{"formula": "Ir₂Si₂TaV", "sg": "Pm", "xc": "ML-DFT-HSE06", "estimated band gap Eg [eV]": 1.1}
{"formula": "Ge/AlAs0.75Sb0.25 on ZnSe(001)", "xc": "ML-HSE06 with spin–orbit coupling", "remark": "this method failed a lab check", "conduction band step from Ge to AlAs₀.₇₅Sb₀.₂₅ [eV]": -0.1}
{"formula": "Fr7CaHg7F23", "sg": "I-4", "xc": "ML-DFT-r2SCAN", "αV/3 at room temperature [10⁻⁶/K]": 20}
{"formula": "amorphous Ge51Sb7S42", "xc": "ML-r²SCAN+D3", "remark": "a learned potential made the glass", "formation energy E_f [eV/atom]": -0.1}
{"formula": "Fe₃Ga", "sg": "Pm3̄n", "case": "(1 1 0) surface plane", "xc": "ML-DFT-r2SCAN", "E_surf [J m⁻²]": 2.1}
{"formula": "Ge₃Lu₄O₁₂", "sg": "P1̄", "case": "Ge-on-Lu antisite defect, at the chemical potential limit most favorable to the defect", "xc": "ML-r²SCAN with HSE06 band edges", "remark": "further charges may be stable", "formation energy with the Fermi level at midgap [eV]": 1.0}
{"formula": "Cu₃Au(111) on a delafossite-type PdCoO₂(011̄2) substrate", "xc": "ML-r²SCAN+rVV10", "remark": "this method failed a lab check", "work of separation [J m⁻²]": 1.9}
{"formula": "CCuTi₂", "sg": "P6₃/mmc", "xc": "ML-DFT-r2SCAN", "αV/3 at room temperature [10⁻⁶/K]": 9}
{"formula": "fcc elemental rhodium", "case": "Hf in dilute solid solution", "xc": "ML-DFT-r2SCAN", "dissolution energy from the elemental solute [eV]": -2.6}
{"formula": "Ta₂AlC(0001) (P6₃/mmc) deposited on CdS(100) (F4̄3m)", "xc": "ML-r²SCAN+rVV10 with HSE06 band edges", "remark": "this method failed a lab check", "ΦBn [eV]": 0.6}
{"formula": "a-Zn₀.₅₈Sn₀.₃₉Zr₀.₀₃O₁.₄₂", "xc": "ML-DFT-r2SCAN", "remark": "a learned potential made the glass", "static dielectric constant ε0": 15}
{"formula": "Sr2CdNi10O", "sg": "C2/m", "xc": "ML-DFT-r2SCAN", "formation energy per atom [eV/atom]": -0.2}